Estimates for ideal, clean interfaces

compound	method	remark	work of separation [J/m²]
Pnma PtGe(101) on R-3m Bi3Se4(0001)	surrogate r2SCAN+rVV10	-	0.8
Ag(111) deposited on B-type pentoxide-type Nb<sub>2</sub>O<sub>5</sub>(100)	surrogate r2SCAN+rVV10	this method failed a lab check: a work of adhesion's change between two substrates	0.7
Im-3m K(110) on R-3m Bi(01-12)	surrogate r2SCAN+rVV10	-	0.8
pyrite-type PdAs<sub>2</sub>(110)/cubic Ag<sub>3</sub>PO<sub>4</sub>(110) interface	surrogate r2SCAN+rVV10	this method failed a lab check: work of separation	1.3
orthorhombic PdGe(011)/cubic Ge(111) interface	surrogate r2SCAN+rVV10	this method failed a lab check: work of separation	1.8
monoclinic Pt<sub>6</sub>Si<sub>5</sub>(001)/orthorhombic Pd<sub>7</sub>Se<sub>4</sub>(110) interface	surrogate r2SCAN+rVV10	-	2.6
tetragonal Ta<sub>5</sub>Si<sub>3</sub>(101)/rhombohedral InF<sub>3</sub>(01-12) interface	surrogate r2SCAN+rVV10	this method failed a lab check: work of separation	2
rock-salt LaBi(100)/hexagonal YB<sub>2</sub>(11-20) interface	surrogate r2SCAN+rVV10	-	1.4
P63/mmc Ru(10-10) on F-43m InAs(100)	surrogate r2SCAN+rVV10	this method failed a lab check: work of separation	3.1
Co(0001) on W2B(101) (CuAl2 structure)	surrogate r2SCAN+rVV10	this method has passed no lab check, and failed one on pairs that react	5
rutile RuO<sub>2</sub>(100)/cubic YB<sub>12</sub>(110) interface	surrogate r2SCAN+rVV10	-	4.3
rhombohedral RbTbS<sub>2</sub>(10-14)/cubic PbS(110) interface	surrogate r2SCAN+rVV10	-	0.5
hexagonal Cr<sub>2</sub>AlC(0001)/rhombohedral Sb<sub>2</sub>Te<sub>2</sub>Se(0001) interface	surrogate r2SCAN+rVV10	this method failed a lab check: work of separation	1.9
tetragonal W<sub>5</sub>Si<sub>3</sub>(100)/rock-salt PaN(100) interface	surrogate r2SCAN+rVV10	-	2.9
cubic ScNiSb(110)/hexagonal SrCuAs(10-10) interface	surrogate r2SCAN+rVV10	-	1.4
Fm-3m CoSi2(110) on P-4m2 Si3Ge(110) [diamond structure (100)]	surrogate r2SCAN+rVV10	this method failed a lab check: work of separation	2.7
hexagonal MgB<sub>2</sub>(10-11)/cubic CrN(100) interface	surrogate r2SCAN+rVV10	this method failed a lab check: work of separation	1.9
monoclinic TaAs<sub>2</sub>(20-1)/hcp Er(10-11) interface	surrogate r2SCAN+rVV10	-	3.4
Fm-3m Ca(111) on Fd-3m LaRh2(111)	surrogate r2SCAN+rVV10	-	1.8
tetragonal CoGa<sub>3</sub>(111)/hexagonal MgTe(10-10) interface	surrogate r2SCAN+rVV10	this method failed a lab check: work of separation	0.8
Pm-3m PrHg(100) on Pnnm RuSb2(010)	surrogate r2SCAN+rVV10	this method failed a lab check: work of separation	2.4
P63mc MoN(11-20) on P-6m2 WN(0001)	surrogate r2SCAN+rVV10	-	5.4
Os(0001) deposited on rock salt-type HfC(001)	surrogate r2SCAN+rVV10	this method has passed no lab check, and failed one on pairs that react	3.4
orthorhombic Nb<sub>2</sub>B<sub>3</sub>(010)/tetragonal W<sub>5</sub>Si<sub>3</sub>(100) interface	surrogate r2SCAN+rVV10	-	2.9